Machine-learning estimates, not calculations

cubic TaN(100) on NbAs(001) / estimated r2SCAN+rVV10 / ideal work of separation (W_sep) 3.27 J/m2
TaB2(0001) on ThTe(110) / estimated r2SCAN+rVV10 / ideal work of separation (W_sep) 3.01 J/m2
P6/mmm YSi2(10-10) on Imma Zn2SnO4(001) [spinel (100)] / estimated r2SCAN+rVV10 (remark: this method failed a lab check: work of separation) / ideal work of separation (W_sep) 1.54 J/m2
VNi3(112) on Na2HgO2(110) / estimated r2SCAN+rVV10 (remark: this method failed a lab check: work of separation) / ideal work of separation (W_sep) 2.85 J/m2